A fitted model's guesses for real and hypothetical materials (not first-principles results):

melt-quenched amorphous Zr$_{0.48}$Si$_{0.31}$Pb$_{0.21}$O$_{1.79}$ by ML-r2SCAN+rVV10 (remark: a learned potential made the glass) → elastic modulus (E) 77 GPa
tetragonal Ba$_2$ZrO$_4$(110)/cuprite Cu$_2$O(110) by ML-r2SCAN+rVV10 (remark: this method failed a lab check) → work of interfacial separation 1.56 J/m2
Ir$_4$MoNb$_3$ [Pmmm, no. 47] by ML-r²SCAN → plasma frequency ω$_p$ 6.60 eV
monolayer MoSSe (Se side down) on Fe(110) by ML-r2SCAN+rVV10 → W$_{ad}$ (unrelaxed) 1.38 J/m2
(013)-oriented Mn$_2$MoSi$_4$ surface [Immm, no. 71] by ML-r²SCAN → work function φ 4.51 eV
(101)-oriented distrontium silicate surface [Fddd, no. 70] by ML-r²SCAN → γ$_{surf}$ 0.83 J/m2
chromium(III) vanadate [Cmcm, no. 63] by ML-r2SCAN+U and HSE06 → ε$_∞$ 4.54
Cu6PtO8 [P-1] by ML-r2SCAN+U → hole mass 3.5 m_0
melt-quenched amorphous Se$_{0.58}$Ge$_{0.24}$Si$_{0.1}$S$_{0.08}$ by ML-r2SCAN+D3 (remark: a learned potential made the glass) → estimated bandgap without tail states 1.81 eV
rock-salt NiO(100)/zinc-blende AlSb(110) heterojunction by ML-r2SCAN+rVV10 with HSE06 band edges → valence band offset ΔE$_v$ (positive if lower in AlSb) -1.43 eV
MnTi2O6 [P42/mnm] by ML-r2SCAN+U → estimated band gap 1.29 eV
melt-quenched amorphous Ge$_{0.71}$Ti$_{0.29}$O$_2$ by ML-r²SCAN (remark: a learned potential made the glass) → static relative permittivity 8.3
interface of Ga$_{0.1875}$In$_{0.8125}$P with Ga$_{0.25}$Al$_{0.75}$Sb (substrate: InAs(001)) by ML-HSE06+SOC (remark: this method failed a lab check) → conduction band offset ΔE$_c$ (positive if lower in In$_{0.8125}$Ga$_{0.1875}$P) 0.94 eV
tetragonal ZrH$_2$(101) contact to triclinic HfZrO$_4$(101) [baddeleyite (-101)], fit 2 by ML-r2SCAN+rVV10 with HSE06 band edges (remark: this method failed a lab check) → electron Schottky barrier 1.14 eV
barium dioxide [C2/c, no. 15], S dopant on an O site (S$_{O}$) by ML-HSE (remark: further charges may be stable) → (+/0) CTL above the VBM 1.08 eV
interface of Ge with Ge$_{0.875}$Si$_{0.125}$ (substrate: Si(001)) by ML-HSE06+SOC (remark: this method failed a lab check) → valence band offset ΔE$_v$ (positive if lower in Si$_{0.125}$Ge$_{0.875}$) 0.14 eV